ML-r2SCAN+rVV10 shifted to the HSE06 gap predicts that C15H21IO2 [P21] has an optical birefringence at 589 nm of 0.129.
ML-DFT-r2SCAN gives Sc4CSe2 [Cmmm] a cohesive energy with SOC of 5.36 eV/atom.
ML-DFT-r2SCAN gives CoHf$_5$In$_8$TiZr$_2$ [No. 164] a 700–1350 nm absorption cross section per volume of a sphere in water in the small-particle limit of 5.29 μm²/μm³.
ML-DFT-r2SCAN gives Al$_5$Ni$_6$P [No. 71] a C$_{11}$ of 267 GPa.